# Machine-learning estimates for possibly hypothetical materials (not simulated directly)

crystal & space group & case & method & remark & result \\
\hline
(110) YIn3 surface & Pm-3m, cubic & - & ML-RPBE & - & ΔE_ads(CO) at the RPBE level -0.7 eV \\
Y2S3 & R-3m & interstitial H & an ML model of the study of a defect (r2SCAN+rVV10, against HSE06's band edges) & further charges may be stable & defect formation energy at mid-gap under the most favorable growth conditions 1.2 eV \\
Zn0.0625Mg0.9375S/ZnSe on Si0.25Ge0.75(001) & - & - & ML-HSE06 + SOC & this method failed a lab check & valence band offset Ev(Zn0.0625Mg0.9375S) − Ev(ZnSe) -1.6 eV \\
SrLaMgTaO6 & Pc & Li on Mg's site & ML-r2SCAN with HSE06 band edges & further charges may be stable & (-/0) defect level above the top of the valence band 1.0 eV \\
Ca2AsI (0001) with a Ti2O3 (01-12) overlayer & - & - & ML-r2SCAN+rVV10 with HSE06 band edges & this method failed a lab check & n-type SBH 0.3 eV \\
Lu2O3 & P42/nmc, tetragonal & vacancy-mediated O self-diffusion, ion charge: 2, path: the easiest & ML-HSE06 on a learned potential's paths & - & activation barrier for hopping 0.7 eV \\
Cs3InS3 & C2/m, monoclinic & - & ML-r2SCAN and r2SCAN+rVV10 & - & static k value 8 \\
HfTe3 (001)/Cu2ZnSiTe4 (001) interface & - & - & ML-r2SCAN+rVV10 & this method failed a lab check & work of separation W_sep 0.4 J/m^2 \\
P4/mmm CuAu(101) on Fmmm Rb2P3(111) & - & - & ML-r2SCAN+rVV10 with HSE06 band edges & this method failed a lab check & n-type SBH 0.8 eV \\
ThO2 (111) with a Co2B (101) overlayer & - & - & ML-r2SCAN+rVV10 with HSE06 band edges & this method failed a lab check & n-type SBH 2.4 eV \\
Pd (001)–orthorhombic perovskite-type LaInO3 (001) interface & - & - & ML-r2SCAN+rVV10 with HSE06 band edges & - & n-type SBH 2.1 eV \\
TaZn3 & Pm-3m, cubic & - & ML-r2SCAN+rVV10 & - & predicted band-gap energy 0.0 eV \\
Al3TlO6 & Cmc21, orthorhombic & vacancy-mediated Al self-diffusion, ion charge: 3, path: the easiest & ML-r2SCAN on a learned potential's paths & - & activation barrier for hopping 1.7 eV \\
tilasite (CaMg(AsO4)F) & - & P substitutional on O (PO), growth conditions giving the lowest defect formation energy & ML-r2SCAN with HSE06 band edges & further charges may be stable & formation energy (EF = Eg/2) 5.2 eV \\
Cd0.5Zn0.5Se/Mg0.5625Cd0.4375Se heterojunction on a (001) In0.5Al0.5P substrate & - & - & ML-HSE06 + SOC & this method failed a lab check & valence band offset Ev(Zn0.5Cd0.5Se) − Ev(Cd0.4375Mg0.5625Se) 0.4 eV \\
RbK2CrO4 & Pbcn, orthorhombic & - & ML-r2SCAN+U & - & electron effective mass 10 m_e \\
Li2AgCuS2 & Ibam, orthorhombic & - & ML-r2SCAN+D4 & - & bulk modulus K 48 GPa \\
(110) Ti2MnMg2Si surface & Cmcm, orthorhombic & - & ML-r2SCAN meta-GGA & - & work function Φ 3.6 eV \\
CoO2I2 & Pmc21, orthorhombic & I-on-O antisite (IO) & ML-r2SCAN+rVV10 with HSE06 band edges & further charges may be stable & (0/+) defect level above the top of the valence band 0.6 eV \\
Sb (0001)–rock salt-type KBr (001) interface & - & - & ML-r2SCAN+rVV10 with HSE06 band edges & - & n-type SBH 3.1 eV \\
(10-14) BaPb(AlO3)2 surface & R-3, rhombohedral & - & ML-r2SCAN meta-GGA & - & IP 6.0 eV \\
amorphous lanthanum zirconium oxide (La0.56Zr0.44O1.72) & - & - & ML-r2SCAN+rVV10 & a learned potential made the glass & Young's modulus (Y) 99 GPa \\
KRb2Tb3Te2S4 & C2/c & Zr on Tb's site & ML-r2SCAN+rVV10 with HSE06 band edges & further charges may be stable; 4f levels left out & (0/+) defect level above the top of the valence band 1.7 eV \\
Y (0001)–ilmenite-type MgTiO3 (0001) interface & - & - & ML-r2SCAN+rVV10 & this method failed a lab check & work of separation W_sep 2.6 J/m^2 \\